1. mercury in aluminum at 650 K: ML-DFT-r2SCAN GB segregation free energy -0.43 eV
2. magnesium in titanium at 550 K: ML-DFT-r2SCAN GB segregation free energy -0.17 eV
3. hafnium in nickel at 800 K: ML-DFT-r2SCAN GB segregation free energy -0.88 eV
4. bromine in aluminum at 400 K: ML-DFT-r2SCAN GB segregation free energy -1.65 eV
5. O in Cu at 650 K: ML-DFT-r2SCAN GB segregation free energy -0.83 eV
6. hafnium in tantalum at 400 K: ML-DFT-r2SCAN GB segregation free energy -0.46 eV
7. F in hcp Co at 800 K: ML-DFT-r2SCAN GB segregation free energy -1.10 eV
8. nitrogen in nickel at 600 K: ML-DFT-r2SCAN GB segregation free energy -0.85 eV
9. nitrogen in copper at 450 K: ML-DFT-r2SCAN GB segregation free energy -0.66 eV
10. Na in Al at 800 K: ML-DFT-r2SCAN GB segregation free energy -0.76 eV
11. Au in Al at 700 K: ML-DFT-r2SCAN GB segregation free energy -0.44 eV
12. cadmium in tantalum at 750 K: ML-DFT-r2SCAN GB segregation free energy -0.41 eV
13. Na in Rh at 600 K: ML-DFT-r2SCAN GB segregation free energy -0.75 eV
14. zirconium in nickel at 700 K: ML-DFT-r2SCAN GB segregation free energy -1.13 eV
15. zinc in silver at 850 K: ML-DFT-r2SCAN GB segregation free energy -0.14 eV
16. palladium in tungsten at 900 K: ML-DFT-r2SCAN GB segregation free energy -1.46 eV
17. titanium in gold at 450 K: ML-DFT-r2SCAN GB segregation free energy -0.14 eV
18. zirconium in tantalum at 600 K: ML-DFT-r2SCAN GB segregation free energy -0.53 eV
19. S in Ta at 850 K: ML-DFT-r2SCAN GB segregation free energy -2.30 eV
20. Au in Cu at 550 K: ML-DFT-r2SCAN GB segregation free energy -0.33 eV
21. strontium in copper at 850 K: ML-DFT-r2SCAN GB segregation free energy -1.93 eV
22. tin in rhodium at 800 K: ML-DFT-r2SCAN GB segregation free energy -0.53 eV
23. titanium in ruthenium at 600 K: ML-DFT-r2SCAN GB segregation free energy -0.28 eV
24. Ta in Ni at 500 K: ML-DFT-r2SCAN GB segregation free energy -0.52 eV